Output of a DFT surrogate for real and hypothetical materials (not calculations)

| crystal | space group | theory | result |
|---|---|---|---|
| Tl2Y2ZrS6 | C2/m | ML-r²SCAN+rVV10 | electron density-of-states effective mass 2.14 mₑ |
| CaSc2SnO6 | R3 | ML-DFT-r2SCAN | r2SCAN-calculated gap in the absence of spin-orbit effects 4.45 eV |